Machine-learning estimates for real and hypothetical materials (not simulated directly)

ML-HSE06 run on monoclinic PdGeO₄ (C2/m), interstitial hydrogen atom (remark: further charges may be stable) finished: (1+/0) charge transition level above the VBM = 2.1 eV
ML-r2SCAN with HSE06 band edges run on Ga2AgRhSe5 (R3), interstitial Rh (remark: further charges may be stable) finished: (1+/0) charge transition level above the VBM = 0.8 eV
ML-r2SCAN with HSE06 band edges run on Sr2ZnSe2S (Cmc21), I on Se's site (remark: further charges may be stable) finished: (1+/0) charge transition level above the VBM = 2.9 eV
ML-HSE06 run on InGa3O6 (P-1), N on O's site (remark: further charges may be stable) finished: (1+/0) charge transition level above the VBM = 1.0 eV
ML-r2SCAN+rVV10 with HSE06 band edges run on tetragonal Ga₂TeSe₂ (I4₁md), tin at the gallium position (remark: further charges may be stable) finished: (1+/0) charge transition level above the VBM = 1.3 eV
ML-HSE06 run on tetragonal MgCdSi₂P₄ (I-4), holmium at the cadmium position (remark: further charges may be stable; 4f levels left out) finished: (1+/0) charge transition level above the VBM = 2.0 eV
ML-HSE06 run on CaAl2O4 (P21/c), Ti on Al's site (remark: further charges may be stable) finished: (1+/0) charge transition level above the VBM = 5.0 eV
ML-HSE06 run on MgB9N (R-3m), P on N's site (remark: further charges may be stable) finished: (1+/0) charge transition level above the VBM = 0.2 eV